Within ML-HSE06 on a learned potential's paths, oxygen vacancy diffusion in Ca2 O4 Ti1 (P2_1/c, #14) (ion charge: -2, path: the easiest) is found to have an Em of 0.56 eV.
Within ML-HSE06 + SOC, the InP/In0.1875Al0.8125As0.75Sb0.25 heterojunction on InP(001) (remark: this method failed a lab check) is found to have a ΔEv (InP relative to In0.1875Al0.8125As0.75Sb0.25) of -0.34 eV.
A neutral germanium vacancy (V_Ge) in Ge1 Hf1 Os1 (P-62m, #189) (Ge-rich) was studied in ML-DFT-r2SCAN, where its defect formation enthalpy ΔHf equals 2.25 eV.
Within ML-r2SCAN+rVV10, amorphous As13Ge11Ga9Te67 (remark: a learned potential made the glass) is found to have a material density of 5.39 g/cm^3.
Within ML-r2SCAN+rVV10 with HSE06 band edges, tantalum at the molybdenum position (Ta_Mo) in Mo1 O3 (P2_1/m, #11) (remark: further charges may be stable) is found to have an acceptor level (0/−) above Ev of 1.62 eV.
Bi3 O1 Tm5(213) (I4/mcm, #140) was studied in ML-r2SCAN+rVV10, where its specific surface energy equals 0.99 J m⁻².
the tetragonal Ta2Ni(211)/tetragonal AlInAs2(100) [zincblende (110)] interface was studied in ML-r2SCAN+rVV10 (remark: this method failed a lab check), where its work of separation equals 2.80 J m⁻².
Ge2 Ni1 Sr1 Zn1 (P-6, #174) was studied in ML-DFT-r2SCAN, where its shear modulus G equals 43.2 GPa.
Ni4B3 deposited on Si(001), with Pt segregated at the interface was studied in ML-r2SCAN with HSE06 band edges (remark: this method failed a lab check), where its electron Schottky barrier equals 0.64 eV.
Within ML-r2SCAN+rVV10, Cu6 Ge8 Nb1 Ti1 (P-4m2, #115) is found to have a ħω_p of 3.56 eV.
Within ML-r2SCAN with HSE06 band edges, LuB2 on diamond(001) (remark: this method failed a lab check) is found to have an electron Schottky barrier of 4.22 eV.
Within ML-DD-RSH-CAM, a native oxygen interstitial (O_i) in Ba1 O3 Te1 (P2_1/m, #11) (remark: further charges may be stable) is found to have a donor level (+/0) above Ev of 1.65 eV.
Within ML-DFT-r2SCAN, amorphous HfO2 with a largely disordered Zr3Zn metal gate (remark: a learned potential made the glass) is found to have a work of adhesion Wad for rigid separation of 3.66 J m⁻².
Calcium at the gallium position (Ca_Ga) in Lu3Ga5O12 garnet (in the growth that favours it most) was studied in ML-r2SCAN with HSE06 band edges (remark: further charges may be stable), where its E_form (EF at midgap) equals 1.21 eV.
Within ML-r2SCAN+rVV10 with HSE06 band edges, 1L-SnS supported on TaC(100) (remark: this method failed a lab check) is found to have an electron Schottky barrier of 0.54 eV.
Within ML-DFT-r2SCAN, Ba5SrS6 (C2/m) is found to have a static relative permittivity of 13.6.
Within ML-r2SCAN+rVV10, YSiHfOx glass (Y:Si:Hf = 91:5:4) (remark: a learned potential made the glass) is found to have a material density of 5.22 g/cm^3.
The (01-12) surface of YIrW3O12 (R-3) (from the bulk band edges) was studied in ML-DFT-r2SCAN, where its ionization potential equals 6.78 eV.
Ag1 Cd1 La1 Te3 (Cmcm, #63) was studied in ML-r2SCAN+rVV10, where its shear modulus G equals 13.0 GPa.
Within ML-DFT-r2SCAN, LuTc on amorphous HfSiO4 (remark: a learned potential made the glass) is found to have a work of adhesion Wad for rigid separation of 2.61 J m⁻².
N on O's site in ZnWO3F2 (Cmcm) was studied in ML-r2SCAN with HSE06 band edges (remark: further charges may be stable), where its acceptor level (0/−) above Ev equals 2.06 eV.
Within ML-DFT-PBEsol, Cu4 Sc2 Si4 Y1 (Immm, #71) is found to have a B0 of 127 GPa.
Within ML-r2SCAN+rVV10, the (-111) surface of KNa3Sn4S6 (P-1) is found to have a specific surface energy of 0.36 J m⁻².
Within ML-r2SCAN with HSE06 band edges, bismuth at the tin position (Bi_Sn) in Ba3 Sn2 (P4_32_12, #96) (remark: further charges may be stable) is found to have a donor level (+/0) above Ev of 0.63 eV.
Within ML-DFT-r2SCAN, Al1 Sc2 Y1 (Pnma, #62) is found to have a shear modulus G of 35.7 GPa.
The Zn_Cr–Cr_Zn double antisite in Cr3 N1 Zn1 (I4/mcm, #140) (charge: 0) was studied in ML-DFT-r2SCAN, where its formation energy of a close antisite pair equals 1.80 eV.
Within ML-r2SCAN with HSE06 band edges, carbon at the phosphorus position (C_P) in Ba3 Ge2 P4 (P2_1/c, #14) (remark: further charges may be stable) is found to have an acceptor level (0/−) above Ev of 0.53 eV.
amorphous SiO2/HfO2 with an oxide layer of 50% Dy and 50% Tb was studied in ML-DFT-r2SCAN (remark: a learned potential made the glass; this method failed a lab check; the HfO2 is largely crystalline), where its gate threshold voltage shift equals -0.401 V.
Within ML-r2SCAN+rVV10 with HSE06 band edges, the Os(0001)–YAlO3(100) interface is found to have an electron Schottky barrier of 3.53 eV.
ordered Hf0.5Ti0.5Ir3(111) (P4/mmm, #123) was studied in ML-r2SCAN+rVV10, where its work function φ equals 4.70 eV.
Within ML-DFT-r2SCAN, the (110) surface of Ni2Ga2O5 (C2) (from the bulk band edges) is found to have an ionization potential of 5.97 eV.
1L-WSi2N4 supported on TiSe2 was studied in ML-r2SCAN+rVV10, where its work of adhesion W_adh for rigid separation equals 0.29 J m⁻².